ML-DFT-r2SCAN gives HfSc3Ta4Al3Cu4Ge9 in P-1 a longitudinal elastic wave velocity (vl) of 5.36 km/s. ML-DFT-r2SCAN predicts that a neutral S vacancy in Sc5TeS5 in C2/m (S-rich) has a net moment change of 0.01 μB. ML-r²SCAN+rVV10 predicts that Ge2SeS3 in Cm has a highest long-wavelength LO phonon frequency ωLO of 439 1/cm. ML-r²SCAN+rVV10 predicts that YAuBi intermetallic in P63/mmc, #194 has an elastic modulus c33 of 81 GPa.